ML estimates (not first-principles results):

| compound | symmetry | system | theory | heat of solution from its element [eV] |
|---|---|---|---|---|
| arsenic (As) | No. 166 | single copper impurity atom | ML-r2SCAN+rVV10 | 0.91 |